Surrogate-model predictions for materials that may not exist (not simulated directly).

Formula  Symmetry  System  Functional  Remark  Formation energy with the Fermi level at midgap [eV]
CsNb4Br11  Pmma  Se on Br's site, in the growth that favours it most  ML-r²SCAN+rVV10 with HSE06 band edges  further charges may be stable  0.33